Neither calculated nor measured, every value below is a machine-learned model's estimate of what the named method would find. Some random noise has been added.

As for one S atom in an interstitial position at the plane of contact between Hf2Cu and Si(001) (remark: an idealized interface), the segregation energy (minimum dopant energy over interface sites minus its energy within the semiconductor) with ML-r2SCAN comes out at -1.81 eV.
Within ML-HSE06, the complex binding energy (sum of the two neutral formation energies minus that of the neutral pair) for the nearest-neighbour configuration of an extra Zr atom between lattice sites and an interstitial Sc atom in SiGe comes to 1.3 eV.
In this work, the relaxed film-substrate work of separation for Bi(0001) on wurtzite-type AlN(10-10) with N at an areal density of 2.8 nm^-2 trapped beneath the film (remark: this method failed its lab check) at the ML-r2SCAN+rVV10 level is 0.9 J/m².
For the impurity-modified work of separation for the interface between Na(110) and B-ended aluminium diboride-type TiB2(0001) containing 2.8e14 atoms/cm² of F (remark: not checked against measurements), the ML-r2SCAN value is about 1.6 J/m2.
[ML-HSE06] The stepwise interstitial binding energy for Ge (Fd-3m) containing an interstitial C atom attached to a complex of one vacancy and four Ga on adjoining lattice sites (remark: all defects neutral) is 5.3 eV.
The short answer is that the ML-HSE06 neutral-pair binding energy (positive when the pair is more stable than its separate neutral parts) for the 1NN complex of the N_O substitutional defect with an interstitial Zn atom in TiO2 (P42/mnm) is about 2.6 eV.
Here the work of separation (relaxed, with the impurity staying on whichever surface gives the lower energy) for orthorhombic perovskite-type LaScO3(100) covered first with a sheet density of 4.4e14 N atoms per cm² and then with AgMg(110) (remark: this method failed a lab check: a work of adhesion's change between two substrates) is given by ML-r2SCAN+rVV10 as 1.3 J/m2.
Q: What is the ML-r2SCAN+rVV10 separation energy per unit area (after relaxation, impurity kept on the side that minimizes the energy) for Zn(0001) bonded to W-ended WC(0001) (tungsten carbide structure) with 9.8 atoms of F per square nanometre in between (remark: this method has passed no lab check, and failed one on pairs that react)? A: 0.8 J/m2.
Checked the ML-r2SCAN energy of segregation (dopant at the optimal interface site minus dopant in the semiconductor) for an interstitial N atom placed at the Nb3Au2 (relaxed from COD 1510447)-on-Ge(111) interface (remark: an idealized interface) and got -4.4 eV.
ML-HSE06 puts the binding energy (energy released when two neutral defects form a neutral pair) for Cl at an interstitial site as a nearest neighbour of a single S interstitial in SnO (P4/nmm) at 0.5 eV.
Applied to the Ni_i defect directly beside the Cd_Ge substitutional defect in Ge, ML-HSE06 gives the binding energy (neutral pair relative to its separate neutral parts, positive if bound) as 1.6 eV.
The table lists the ML-HSE06 defect-defect binding energy for Ge with the Cu interstitial sitting right next to an extra Na atom between lattice sites (remark: all defects neutral) as 0.98 eV.
The table lists the ML-HSE06 pair binding strength (energy by which the neutral pair lies below its separate neutral constituents) for the Al_i defect immediately neighbouring an extra H atom between lattice sites in C as 3.3 eV.
The segregation energy (dopant energy at the best interface site minus that inside the semiconductor) that ML-r2SCAN assigns to the Cr interstitial at the junction of Er and Si(110) (remark: an idealized interface) is -2.1 eV.
The segregation energy (dopant energy at the best interface site minus that inside the semiconductor) for the B-on-Ge substitution at the interface of Sr on Ge(001) (remark: an idealized interface), according to ML-r2SCAN, is -0.2 eV.
